Rough figures, taken from calculations and perturbed at random

bcc Mo, Pd on the Mo site paired with a Mo vacancy
functional: approximate r2SCAN
rate-limiting migration barrier (in all three dimensions): 1.2 eV

bixbyite Y2O3, Zr_Y substitutional defect adjacent to the Si-on-Y substitution
functional: approximate HSE06
+3/+2 level below the conduction band minimum: 4.93 eV

2H-MoS2, Cl_S-H_i pair
functional: approximate HSE06
binding energy, neutral complex from neutral partners: 0.48 eV

Hf0.5Zr0.5O2 in hafnia's polar orthorhombic form, with Hf and Zr in alternate (001) planes, complex of one Sc atom in place of a host Hf atom and one F atom in place of a host O atom at nearest-neighbour separation
functional: approximate HSE06
transition level below conduction band (0/-1): 0 eV

La2O3, Ag(i) [+1], hexagonal
functional: approximate r2SCAN
migration barrier (within the (0 0 1) plane): 0.62 eV

In0.5Ga0.5As, with In and Ga in alternate (001) planes (the real alloy is mostly random), As vacancy beside a S atom occupying an As site
functional: approximate HSE06
+2/0 ionization level above the VBM: 0.56 eV

α-Al2O3, first-neighbour pair formed by a vacancy on the Al sublattice and Ga on the Al sublattice
functional: approximate HSE06
remark: Ga_Al–v_Al(+2) can rearrange into a lower defect; Ga_Al–v_Al can rearrange into a lower defect; v_Al(+2) can rearrange into a lower defect; the host may rearrange around v_Al(+2); v_Al can rearrange into a lower defect
fixed-charge binding energy (q = +2): -0.87 eV

hexagonal BN, B at a N site
functional: approximate HSE06
-1/-2 charge-state transition energy above the VBM: 4.35 eV